Estimates for ideal, clean interfaces

Crystal & Method & Remark & W_sep [J/m²] \\
\hline
hexagonal SrAg5(10-10)/hexagonal Ni3N(10-11) stack & ML-estimated r²SCAN+rVV10 & - & 2.62 \\
orthorhombic Ag3PS4(010)/orthorhombic InGaN2(110) [wurtzite (10-10)] stack & ML-estimated r²SCAN+rVV10 & - & 0.74 \\
I4/mmm HfH2(112) on Pnma SrHfO3(001) & ML-estimated r²SCAN+rVV10 & this method failed a lab check: work of separation & 2.12 \\
hexagonal Pd2Si(11-21)/bcc Ta(110) stack & ML-estimated r²SCAN+rVV10 & - & 4.1 \\
cubic YMg(111)/cubic YZn(100) stack & ML-estimated r²SCAN+rVV10 & - & 2.4 \\
hexagonal NbN(10-10)/cubic MgSe2(100) stack & ML-estimated r²SCAN+rVV10 & this method failed a lab check: work of separation & 0.53 \\
tetragonal CoPt(100)/hexagonal MoC(11-20) stack & ML-estimated r²SCAN+rVV10 & - & 3.92 \\
cubic Mo3Ge(100)/cubic BeS(110) stack & ML-estimated r²SCAN+rVV10 & this method failed a lab check: work of separation & 1.52 \\
cubic HoTl(100)/tetragonal WO3(001) stack & ML-estimated r²SCAN+rVV10 & this method failed a lab check: work of separation & 3.87 \\
fcc Pt(100)/tetragonal AlInP2(112) [zincblende (110)] stack & ML-estimated r²SCAN+rVV10 & this method failed a lab check: work of separation & 3.63 \\
orthorhombic BaPd(010)/chalcopyrite CuInTe2(001) stack & ML-estimated r²SCAN+rVV10 & this method failed a lab check: work of separation & 1.83 \\
pyrochlore Bi2Ir2O7(100)/tetragonal Cu2ZnGeS4(001) stack & ML-estimated r²SCAN+rVV10 & this method failed a lab check: work of separation & 1.47 \\
cubic Fe(110)/B2 ErMg(110) stack & ML-estimated r²SCAN+rVV10 & - & 3.26 \\
hexagonal Mn5Ge3(10-10)/monoclinic NbSe3(001) stack & ML-estimated r²SCAN+rVV10 & - & 1.21 \\
Pnma Sr2Si(100) on Pna21 ZnSiN2(010) & ML-estimated r²SCAN+rVV10 & - & 1.73 \\
TaN(10-11) [P-6m2]/tetragonal Sn(110) stack & ML-estimated r²SCAN+rVV10 & - & 2.83 \\